Within ML-r²SCAN, Y<sub>5</sub>Sb<sub>2</sub>O<sub>12</sub> (#12) is found to have a plasma frequency of 1.26 eV.